# Approximate values from a learned model for known or invented materials (not first-principles results)

Compound & Space group & Case & Functional & Remark & Result \\
\hline
YSc$_{2}$AlS$_{6}$ & #146 & $\mathrm{Al_{i}}$ migration, ion charge: 2, path: the easiest & ML-HSE06 on a learned potential's paths & - & migration barrier 1.29 eV \\
CsDyS$_{4}$ & #125 & S-site F & ML-DD-RSH-CAM & further charges may be stable; 4f levels left out & transition level above valence band (0/-1) 0.69 eV \\
ZrMnNi$_{4}$ & #216 & - & ML-r²SCAN & - & formation energy -0.36 eV per atom \\
Ti$_{2}$CCl$_{2}$/ML ZrSe$_{2}$ contact & - & - & ML-r²SCAN+rVV10 with HSE06 band edges & this method failed a lab check & electron barrier 0.23 eV \\
CuB4O7 & Cmcm & B migration by the interstitial mechanism, charge: 2, path: the easiest & ML-HSE06 on a learned potential's paths & - & migration barrier 1.18 eV \\
YMg2Si2 & P4/mmm & - & ML-r²SCAN & - & formation energy -0.43 eV per atom \\
pyroxene-type BiGaO$_{3}$(001) covered by fcc Al(100) & - & - & ML-r²SCAN+rVV10 & this method failed a lab check & work of separation 1.41 J/m² \\
cadmium diarsenide & #92 & As vacancy migration, ion charge: 3, path: the easiest & ML-r²SCAN+rVV10 on a learned potential's paths & - & migration barrier 0.86 eV \\
SrZrNb$_{2}$V$_{2}$O$_{13}$ & #166 & - & ML-HSE & - & predicted band gap 4.04 eV \\
Ba$_{2}$Ge & #62 & Ge-site As & ML-HSE & further charges may be stable & transition level above valence band (+1/0) 0.32 eV \\
a-Si$_{0.62}$Sr$_{0.3}$Sc$_{0.08}$O$_{1.66}$ & - & - & ML-r²SCAN & a learned potential made the glass & formation energy -3.13 eV/atom \\
a-Al$_{0.56}$Si$_{0.25}$Zr$_{0.19}$O$_{1.72}$ & - & - & ML-r²SCAN+rVV10 & a learned potential made the glass & formation energy -3.22 eV/atom \\
Sm$_{2}$InFe$_{2}$Rh$_{6}$(010) surface & #26 & - & ML-r²SCAN & - & surface energy 1.70 J/m² \\
Fm-3m LaBi(100) on Fm-3m NdS(100) & - & - & ML-r²SCAN+rVV10 & this method failed a lab check & work of separation 0.97 J/m² \\
ScLa$_{4}$S & #15 & - & ML-r²SCAN & - & formation energy -0.67 eV per atom \\
AlAs/In0.25Al0.5625Ga0.1875As0.3125P0.6875 on GaAs(001) & - & - & ML-HSE06 + SOC & this method failed a lab check & hole barrier from the first layer into the second 0.04 eV \\